# Machine-learning estimates for possibly hypothetical materials (not simulated directly)

Sr2Li5Al3SiSe7 (P-3m1), temperature: 300 by ML-r²SCAN → directionally averaged lattice thermal conductivity κl at 300 K for a monoisotopic composition (Peierls–Boltzmann equation, r2SCAN) 5.9 W/m-K
Ag₂PdF₈ (P2₁/c) by ML-HSE → predicted band-gap energy 2.47 eV
amorphous Sb43Al38Y19 oxynitride with 25% N by ML-r²SCAN (remark: a learned potential made the glass) → predicted Eg including tail states 2.48 eV
bilayer Cu₃S₂O₆Br₂ by ML-r²SCAN+rVV10 (remark: this method failed a lab check) → work of separation W_sep 0.246 J/m^2
IrBe₃Pb₄ (P2₁/m) by ML-r²SCAN → modulus of rigidity 14.5 GPa
YMg5InSn5 (P6/m) by ML-r²SCAN → predicted band-gap energy 0.00 eV
BiAuSe₂ (Pnma) by ML-r²SCAN+rVV10 (remark: without LO-TO splitting) → highest optical phonon frequency at Γ 223 cm-1
Al2Hf5Mn3 (R-3m), neutral Al vacancy, Al-rich by ML-r²SCAN → defect formation energy 2.59 eV
Hf2GeO6 (C2/m) by ML-r²SCAN → predicted band-gap energy 4.17 eV
SrLiIrF₆ (C2/c) by ML-r²SCAN → modulus of rigidity 20.2 GPa
bilayer Sc2N by ML-r²SCAN+rVV10 (remark: this method failed a lab check) → work of separation W_sep 0.417 J/m^2
β-Al₀.₅In₀.₂₅Ga₁.₂₅O₃–β-Ga₁.₂₅Al₀.₇₅O₃ heterointerface on β-Al₁.₂₅Ga₀.₇₅O₃(010) by an ML model of a dielectric-dependent hybrid with spin–orbit coupling (remark: this method failed a lab check) → band offset VBM(β-Al₀.₅In₀.₂₅Ga₁.₂₅O₃) − VBM(β-Al₀.₇₅Ga₁.₂₅O₃) 0.15 eV
Ba3Ni4 (C2/m), (001) surface by ML-RPBE → H adsorption energy (RPBE) -0.47 eV
K2MgGeSe4 (I-4) by ML-r²SCANh → E_f -1.15 eV per atom
(100) Mo₃GaC₂ surface (Pmc2₁) by ML-r²SCAN → workfunction 4.42 eV
amorphous Ge₅₅Sb₂₀Te₂₅ by ML-r²SCAN+rVV10 (remark: a learned potential made the glass) → energy of formation from the elements 0.12 eV per atom
Ga₀.₃₇₅Al₀.₆₂₅As–CdSe₀.₁₈₇₅S₀.₈₁₂₅ heterointerface on GaAs(001) by ML-HSE06 with spin–orbit coupling (remark: this method failed a lab check) → band offset VBM(Al₀.₆₂₅Ga₀.₃₇₅As) − VBM(CdS₀.₈₁₂₅Se₀.₁₈₇₅) 0.93 eV
Fm-3m ZrN(100) on Pnma Sr3SiO(010) by ML-r²SCAN+rVV10 with HSE06 band edges (remark: this method failed a lab check) → n-type barrier height 0.54 eV
amorphous Y₅₅N₄₅ (2.467 g/cm3) by ML-r²SCAN+rVV10 (remark: a learned potential made the glass) → energy of formation from the elements -1.59 eV per atom
film of cubic SrTiO₃ (100) on monoclinic Ga₂O₃ (100) by ML-r²SCAN+rVV10 (remark: this method failed a lab check) → W_sep 1.80 J/m^2
silver indium selenide (P3m1) by ML-r²SCAN+rVV10 → modulus of rigidity 10.1 GPa
(101̄) Sr₂YPtGe₆ surface (P2₁/c) by ML-r²SCAN → surface energy per unit area 0.80 J/m^2
amorphous Sb₁₂Se₆₇S₂₁ by ML-r²SCAN with HSE06's shift (remark: a learned potential made the glass; this method failed a lab check) → predicted optical band gap (Tauc) 1.42 eV
tin (I4₁/amd), O as a dilute alloying solute by ML-r²SCAN → solution energy E_sol (elemental solute reference) -0.75 eV